formula, functional, remark, electron barrier from the first layer into the second [eV]
"junction between Hg0.375Cd0.625Se0.5625Te0.4375 and AlSb, (001) orientation, at the in-plane lattice constant of CdTe", ML-HSE06+SOC, this method failed a lab check, 1.16